formula & space group & system & method & remark & result \\
\hline
Ga5Co5O14 & C2 & - & ML-r2SCAN+U & - & lowest energy among non-FM spin configurations, referenced to FM -8 meV per magnetic atom \\
BaY4Si5O17 & P21/m & H_{i}, growth conditions most conducive to defect formation & ML-r2SCAN with HSE06 band edges & further charges may be stable & E_form at the VBM (q = +1) -2.2 eV \\
K3Tl(CrO4)2 & C2/m & - & ML-r2SCAN shifted to the HSE06 gap & - & predicted absorption edge offset above E_g 0.10 eV \\
Cs2CuOCl5 & Cmcm & - & ML-r2SCAN+rVV10 shifted to the HSE06 gap & - & refractive index for 589 nm light polarised parallel to the c-axis 2.2 \\